Neural-network predictions for possibly hypothetical materials (not simulated directly)

Formula & Symmetry & Theory & Modulus of rigidity (G) [GPa] \\
\hline
TlAgO2 & R-3m & ML-DFT (PBEsol) & 16.8 \\